Machine-learning estimates, not calculations

formula  functional  remark  ideal work of separation (W<sub>sep</sub>) [J m-2]
hexagonal TaS<sub>2</sub> (0001)/tetragonal Bi<sub>2</sub>O<sub>2</sub>Te (112) interface  estimated r2SCAN+rVV10  this method failed a lab check: work of separation  0.5
P42/nmc HfO2(001) on I41/amd Mg2NF(001)  estimated r2SCAN+rVV10  -  0.9